{"formula": "H1 N1 O1 Pd1(11-1) slab", "sg": "P21/c, #14", "case": "from the bulk band edges", "xc": "ML-HSE", "IP [eV]": 5.76}
{"formula": "Li3 O10 P2 V2(112) slab", "sg": "P-1, #2", "case": "from the bulk band edges", "xc": "ML-HSE", "IP [eV]": 6.33}
{"formula": "Ga1 In1 Se1 Si1 Te1(01-12) slab", "sg": "P3m1, #156", "case": "from the bulk band edges", "xc": "ML-HSE", "IP [eV]": 5.10}
{"formula": "Ba2 Cd2 Mo1 O11 Zn4(110) slab", "sg": "Fm-3m, #225", "case": "from the bulk band edges", "xc": "ML-HSE", "IP [eV]": 6.12}
{"formula": "Ba2Cd2As3", "sg": "C2/m", "case": "(010) surface, from the bulk band edges", "xc": "ML-HSE", "IP [eV]": 3.43}
{"formula": "Al1 Mg1 O4 Sc1(100) slab", "sg": "P21/m, #11", "case": "from the bulk band edges", "xc": "ML-r²SCAN", "IP [eV]": 6.24}
{"formula": "S2 Te1(10-17) slab", "sg": "R-3m, #166", "case": "from the bulk band edges", "xc": "ML-r2SCAN+rVV10", "IP [eV]": 5.53}
{"formula": "ZnZrO3", "sg": "R-3", "case": "(0001) surface, from the bulk band edges", "xc": "ML-HSE", "IP [eV]": 7.49}
{"formula": "Ag9 As1 Ra1 S10(111) slab", "sg": "Pmm2, #25", "case": "from the bulk band edges", "xc": "ML-r²SCAN", "IP [eV]": 5.09}
{"formula": "Ni1 O4 W1(111) slab", "sg": "Cmmm, #65", "case": "from the bulk band edges", "xc": "ML-r2SCAN+U", "IP [eV]": 7.20}
{"formula": "F6 In1 Rh1(010) slab", "sg": "P-1, #2", "case": "from the bulk band edges", "xc": "ML-HSE", "IP [eV]": 9.54}
{"formula": "C7H8O9PbS", "sg": "P-1", "case": "(1-12) surface, from the bulk band edges", "xc": "ML-r²SCAN", "IP [eV]": 6.46}
{"formula": "Se1 Si1 Te1(100) slab", "sg": "P21/c, #14", "case": "from the bulk band edges", "xc": "ML-HSE", "IP [eV]": 5.87}
{"formula": "Al2 As4 Hg1 Si1(121) slab", "sg": "I-4, #82", "case": "from the bulk band edges", "xc": "ML-r2SCAN+rVV10", "IP [eV]": 5.40}
{"formula": "Mg1 O11 P4(01-1) slab", "sg": "P-1, #2", "case": "from the bulk band edges", "xc": "ML-r²SCAN", "IP [eV]": 9.53}
{"formula": "Al4 B2 Co1 O10(001) slab", "sg": "P21/c, #14", "case": "from the bulk band edges", "xc": "ML-r2SCAN+U", "IP [eV]": 7.68}
{"formula": "H1 Mn1 O10 P3 Tl1(10-1) slab", "sg": "C2/c, #15", "case": "from the bulk band edges", "xc": "ML-r2SCAN+U", "IP [eV]": 7.40}
{"formula": "CaSiN2", "sg": "I-42d", "case": "(101) surface, from the bulk band edges", "xc": "ML-r²SCAN", "IP [eV]": 3.37}
{"formula": "CaCoF5", "sg": "P21/c", "case": "(001) surface, from the bulk band edges", "xc": "ML-r2SCAN+U", "IP [eV]": 8.89}
{"formula": "Ba3 P4 Sn2(001) slab", "sg": "P21/c, #14", "case": "from the bulk band edges", "xc": "ML-r2SCAN+rVV10", "IP [eV]": 3.84}
{"formula": "ordered Mg0.5Hg0.5S(112) slab", "sg": "P-4m2, #115", "case": "from the bulk band edges", "xc": "ML-r²SCAN", "IP [eV]": 6.26}
{"formula": "B2 Be3 Mn1 O8(100) slab", "sg": "C2/m, #12", "case": "from the bulk band edges", "xc": "ML-HSE", "IP [eV]": 8.54}
{"formula": "H6 K2 Pt1(331) slab", "sg": "Fm-3m, #225", "case": "from the bulk band edges", "xc": "ML-HSE", "IP [eV]": 6.40}
{"formula": "Au3 Br4 Cs8 H1(0001) slab", "sg": "R-3m, #166", "case": "from the bulk band edges", "xc": "ML-r2SCAN+rVV10", "IP [eV]": 4.11}